B0.53Li0.33Al0.14O1.17 glass | ML-r²SCAN+rVV10 (remark: a learned potential made the glass) | E_form -2.6 eV atom⁻¹
MgTiO3(0001) on Ca3WO6(001) | ML-r²SCAN+rVV10 (remark: this method failed a lab check) | work of separation per unit area 2.0 J/m^2
potassium titanium molybdenum oxide (KTiMoO6) (P1, no. 1) | ML-DFT-r2SCAN | average electron effective mass 9 mₑ
Ac(SiN2)F (Cmcm) | ML-DFT-r2SCAN | estimated E_gap 3.0 eV
single-layer α-In2Se3 (octahedral In down) contacted by Rh(100) | ML-r²SCAN+rVV10 with HSE06 band edges (remark: this method failed a lab check) | Schottky barrier to the conduction band -0.1 eV
Ca4Ru2NiS5 (C2/m) | ML-DFT-r2SCAN | estimated E_gap 0.0 eV
MgSiO3 (R-3), N on O's site | ML-DFT-HSE06 (remark: further charges may be stable) | E(0/−1) - E_VBM 3.2 eV
amorphous Hf91Zn9 oxide | ML-r²SCAN with HSE06's shift (remark: a learned potential made the glass; this method failed a lab check) | estimated optical band gap (Tauc) 5.4 eV